Estimates from a network trained on simulations for known or invented materials

ML-DFT (r2SCAN) predicts that In₂O₇S₃W₂ (#9) has a mean linear thermal expansion at 300 K of 7.4 ppm/K.
ML-r2SCAN+rVV10, quasi-harmonic to first order gives CrSbYb (#129) a mean linear thermal expansion at 300 K by r2SCAN of 13.5 10⁻⁶/K.
ML-r2SCAN, quasi-harmonic to first order predicts that Ag₂MoO₈P₂Pd (#9) has a mean linear thermal expansion at 300 K by r2SCAN of 6.2 10⁻⁶/K.
ML-r2SCAN+rVV10, quasi-harmonic to first order gives GaSb₂Ti₆ (#189) a mean linear thermal expansion at 300 K by r2SCAN of 9.0 10⁻⁶/K.
ML-r2SCAN, quasi-harmonic to first order gives Al4Cr7Co3Ag3C3 (P1) a mean linear thermal expansion at 300 K by r2SCAN of 10.8 10⁻⁶/K.
ML-DFT (r2SCAN) predicts that yttrium carbodiimide (#12) has a mean linear thermal expansion at 300 K of 8.6 ppm/K.
ML-r2SCAN, quasi-harmonic to first order predicts that Nb₅Ni₄Rh₁₅Sn₁₂ (#193) has a mean linear thermal expansion at 300 K by r2SCAN of 9.8 10⁻⁶/K.
ML-r2SCAN, quasi-harmonic to first order gives BiCuYb (#186) a mean linear thermal expansion at 300 K by r2SCAN of 17.7 10⁻⁶/K.